Approximate values from a learned model for materials that may not exist (not first-principles results)

ML-r2SCAN+rVV10 predicts that CuZn(110)/tugarinovite-type MoO2(010) (remark: this method failed a lab check) has an ideal work of separation of 0.94 J/m2.
ML-r2SCAN with HSE06 band edges predicts that a vacancy on the scandium sublattice (V_Sc) in monoclinic MoScO4F [#14] (growth conditions most conducive to defect formation) (remark: further charges may be stable) has a formation energy ΔEf with the Fermi level at the center of the bandgap of 4.52 eV.
ML-DFT-r2SCAN gives a dilute Ir solute in Ta [Im-3m] a solution enthalpy referenced to the pure solute element of -1.91 eV.
an ML model of a dielectric-dependent hybrid with spin–orbit coupling gives the β-Al0.25In0.25Ga1.5O3–β-(AlxGa1−x)2O3 (x = 0.75) heterointerface, pseudomorphic on β-Al0.5In0.5GaO3(010) (remark: this method failed a lab check) a conduction-band edge of β-Al1.5Ga0.5O3 above that of β-Al0.25In0.25Ga1.5O3 of 1.32 eV.
ML-DFT-r2SCAN predicts that amorphous HfO2-Al2O3-SrO (molar ratio 53.7:22:24.4) (remark: a learned potential made the glass) has an ε(0) of 13.6.
ML-DFT-r2SCAN gives the (21-31) surface of MgIrZnSi [P-6m2] a surface energy of 1.47 J/m2.
ML-DFT-r2SCAN predicts that CuLaO2 [R-3m] has an ε∞ of 4.60.
ML-DFT-r2SCAN gives orthorhombic PdCu6O8 [#71] a predicted band gap Eg of 0.04 eV.
ML-r2SCAN+rVV10 predicts that monoclinic Ti2ZrPb3O12 [#13] has a predicted band gap Eg of 1.54 eV.
ML-r2SCAN+U predicts that triclinic ReV3Nb3TiO16 [#2] has a static dielectric constant ε0 of 35.8.
ML-r2SCAN+rVV10 with HSE06 band edges gives the SnO2(100)/BaMg2P2(0001) interface a valence-band edge of SnO2 above that of BaMg2P2 of -2.95 eV.
ML-DFT-HSE06 predicts that rhombohedral tungsten sulfoselenide [#160] has an ε∞ of 11.2.
ML-DFT-r2SCAN gives the dilute limit of Cu doping in cubic elemental silver [#225] a solution enthalpy referenced to the pure solute element of 0.42 eV.
ML-DFT-r2SCAN gives amorphous Si0.9Al0.1O1.44N0.34 (remark: a learned potential made the glass) a predicted E_gap (incl. tail states) of 4.12 eV.
ML-r2SCAN+rVV10 predicts that KRbNa2Te2 [P4mm] has a formation energy per atom of -1.20 eV per atom.
ML-DFT-r2SCAN gives monoclinic Hg4ZrLa(10-2) [#4] a surface energy of 0.87 J/m2.
ML-DFT-r2SCAN predicts that Lu3In/a-ZrO2 (remark: a learned potential made the glass) has a W_sep (unrelaxed) of 4.36 J/m2.
ML-DFT-r2SCAN predicts that Y3In2Ga3O12 [Ia-3d] has an effective mass of holes of 5.2 m_0.
ML-r2SCAN+U and HSE06 predicts that triclinic W8La2Ca3S7O18 [#1] has an ε∞ of 5.69.
ML-DFT-r2SCAN gives Mn2Co2Ni2SnGe [Amm2] a G-modulus of 72 GPa.
ML-DFT-HSE06 gives a vacancy on the hydrogen sublattice (V_H) in monoclinic C12H10CoO5Bi [#15] (remark: further charges may be stable) an ε(0/-) − Ev of 3.06 eV.
ML-r2SCAN+rVV10 with HSE06 band edges predicts that P42/mnm MgH2(101) on R-3 ZnPdF6(01-12) has a valence-band edge of MgH2 above that of ZnPdF6 of 1.60 eV.
ML-r2SCAN+rVV10 with HSE06 band edges gives a magnesium-on-selenium antisite (Mg_Se) in triclinic Mg3Ca3Rb2Se6S4 [#2] (growth conditions most conducive to defect formation) (remark: further charges may be stable) a formation energy ΔEf with the Fermi level at the center of the bandgap of 2.54 eV.
ML-DFT-r2SCAN gives La2PtZn3 [Pmm2] a formation energy per atom of -0.64 eV per atom.